This document contains no calculations or measurements, only machine-learned estimates of what each named method would give. Some random noise has been added.

The ML-estimated r2SCAN data give the relaxed work of adhesion for the Sn(100)/Hf-ended aluminium diboride-type HfB2(0001) boundary decorated with a sheet density of 8.8e14 S atoms per cm² (remark: not checked against measurements) as 0.1 J/m2.
For Cu(111)/SrF2(110) (fluorite structure) with 1.2e15 Cl atoms per square centimetre between film and substrate (remark: not checked against measurements), the relaxed interfacial work of separation expected from ML-estimated r2SCAN is about 0.3 J/m².
With exchange and correlation described by ML-estimated r2SCAN, the relaxed separation work (lower of the values for leaving the impurity on the film or on the substrate) for an interface holding 13.6 atoms/nm² of P between Zr(0001) and Ti-ended aluminium diboride-type TiB2(0001) (remark: not checked against measurements) is 3.7 J/m2.
For the Co(0001)-on-rock salt-type BaO(001) interface carrying Zr at 3.9 atoms per nm² (remark: not checked against measurements), the ML-estimated r2SCAN relaxed work of separation (impurity left on the energetically preferred surface) is about 1.4 J/m².
When the NiAl(110)/β-YF3-type YF3(010) boundary decorated with 8.4 atoms/nm² of F (remark: not checked against measurements) is treated with ML-estimated r2SCAN, the work of separation after relaxation is about 0.5 J/m².
As for a film of Rh(111) on Li3PO4(110) (lithiophosphate structure) with 2.6 atoms of Cl per square nanometre at the interface (remark: not checked against measurements), the impurity-modified work of separation with ML-estimated r2SCAN comes out at 0.01 J/m².
Entry for an interface holding O at a coverage of 1.88 ML between Ca(001) and aluminium diboride-type ScB2(10-11) (remark: this method has passed no lab check, and failed one on pairs that react): ML-estimated r2SCAN+rVV10 relaxed work of adhesion = about 0.9 J/m².
